Estimates, from a fitted model

For each compound: ML-estimated bulk modulus [GPa]; ML-estimated highest phonon frequency [cm⁻¹]; ML-estimated characteristic Debye temperature [K]
GdHO<sub>2</sub>: 104, 2100, 371
NiLiP<sub>3</sub>O<sub>9</sub>: 60, 1300, 535
Bi<sub>2</sub>NbS<sub>5</sub>: 38.4, 390, 213
SiPd<sub>2</sub>O<sub>6</sub>: 138, 830, 484
Er0.95Y0.05: 44.5, 140, 189
BiSbOS<sub>2</sub>: 52, 520, 209
AsCSe<sub>2</sub>: 13.7, 1100, 156
IrBiLaO<sub>5</sub>: 122, 680, 312
Ba3FeNb2O9: 144, 780, 424
Ca<sub>0.9696</sub>Sr<sub>0.0404</sub>Sn<sub>1.01</sub>Fe<sub>0.01</sub>Si<sub>0.98</sub>O<sub>5</sub>: 119, 990, 512
Ca21Ga40 [P31m]: 53, 230, 342
Ba2CuMoO6: 113, 800, 360
Mn4In [Pm-3m]: 93, 250, 333
InS<sub>4</sub>Hf<sub>2</sub>: 54, 360, 219
Cd41Rh8: 78, 200, 214
Sn5S2I3Cl9: 17.1, 350, 142
Zr2CO: 216, 580, 566
fluorine (F): 4.01, 1100, 157
Fe<sub>3</sub>Sb<sub>1.99</sub>S<sub>0.01</sub>: 73, 270, 277
Au0.59Pd0.41Te2: 49.7, 180, 181
GdCa4Cr3B4O16: 147, 1200, 606
Zr<sub>2.1</sub>Ni<sub>2</sub>Sb<sub>0.9</sub>: 139, 270, 331
InY<sub>2</sub>N: 96, 410, 353
In<sub>2</sub>Hf<sub>2</sub>O<sub>7</sub>: 202, 800, 461
Sc<sub>4</sub>SiTe<sub>3</sub>: 64, 330, 291
NaAg<sub>3</sub>Rh<sub>2</sub>O<sub>6</sub>: 110, 630, 263
Hf41Ir8: 132, 190, 221
Sr<sub>3</sub>Tl<sub>6</sub>Te<sub>8</sub>Rh<sub>3</sub>: 31.9, 180, 143
Pr<sub>8</sub>Ge<sub>9</sub>Se<sub>6</sub>N<sub>16</sub>: 93, 790, 342
FeCuS<sub>1.95</sub>O<sub>0.05</sub>: 73, 380, 298
Mn<sub>3</sub>Al<sub>2</sub>Ge<sub>3</sub>Te<sub>12</sub>: 29.9, 320, 181
InO: 93, 500, 274